Estimated by a model fitted to DFT

Formula & Space group & Case & Method & Remark & Result \\
\hline
crystalline InGaZnO4, with Ga and Zn ordered in rows & - & nearest-neighbor pair of a missing O atom and a Sr atom occupying a Ga site & ML-predicted HSE06 & - & binding energy of the complex formed via Sr_Ga(-1) + v_O(+2) → Sr_Ga–v_O(+1) 1.36 eV \\
theta-Al2O3 & - & Ge on Al's site next to Sb on Al's site & ML-HSE06 & shallow levels aren't counted & transition level for -1/-3 relative to the VBM 6.53 eV \\
Y2O3 & Ia-3 & Ti atom at an interstitial site with charge 0, bixbyite & ML-predicted HSE06 & - & long-range migration barrier 1.52 eV \\
wurtzite GaN & - & H_i defect directly beside an interstitial Cu atom & estimated HSE06 & - & binding energy (positive if they attract) (between neutral defects) 2.01 eV \\
ZrO2 & - & interstitial Sr in the +2 charge state, monoclinic & ML-predicted r2SCAN & - & migration barrier 2.27 eV \\
zinc-blende AlAs & - & diffusing La interstitials carrying total charge +3 & ML-predicted r2SCAN & - & hopping barrier for long-range diffusion 1.64 eV \\
4H-SiC & P63mc & N on Si's site next to Sc on Si's site & estimated HSE06 & - & energy gain upon N_Si(-1) + Sc_Si(-1) → N_Si–Sc_Si(-2) 0.29 eV \\
C & - & Bi_C–V_C complex, q = +1, diamond-cubic & surrogate HSE06 & - & migration barrier 11.23 eV \\